ML estimates for known or invented materials (not first-principles results)

Calculations on 1L MoSi2N4 supported on TiN(100) with ML-r2SCAN+rVV10 yield an unrelaxed W_sep of 0.5 J/m^2.
With ML-r2SCAN+rVV10, we obtain for monolayer antimonene on MoSi2(110) an unrelaxed W_sep of 1.4 J/m^2.
With ML-r2SCAN+rVV10, we obtain for 1L MoS2 supported on VS2 an unrelaxed W_sep of 0.3 J/m^2.
Calculations on 1L WSSe (S side down) supported on TaN(100) with ML-r2SCAN+rVV10 yield an unrelaxed W_sep of 1.5 J/m^2.
Calculations on 1L ZrNCl supported on Ir(110) with ML-r2SCAN+rVV10 yield an unrelaxed W_sep of 0.6 J/m^2.
With ML-r2SCAN+rVV10, we obtain for monolayer InSe on Ru(10-11) an unrelaxed W_sep of 3.6 J/m^2.
Calculations on 1L Sb2Te3 supported on TiN(110) with ML-r2SCAN+rVV10 yield an unrelaxed W_sep of 1.6 J/m^2.
With ML-r2SCAN+rVV10, we obtain for monolayer phosphorene on Pt(110) an unrelaxed W_sep of 3.7 J/m^2.
Calculations on 1L arsenene supported on Pb(100) with ML-r2SCAN+rVV10 yield an unrelaxed W_sep of 0.4 J/m^2.
Calculations on 1L SnS2 supported on TaSe2 with ML-r2SCAN+rVV10 yield an unrelaxed W_sep of 0.2 J/m^2.
With ML-r2SCAN+rVV10, we obtain for 1L HfSe2 supported on CoSi2(111) an unrelaxed W_sep of 0.5 J/m^2.
Calculations on 1L SnO supported on Nb(110) with ML-r2SCAN+rVV10 yield an unrelaxed W_sep of 1.6 J/m^2.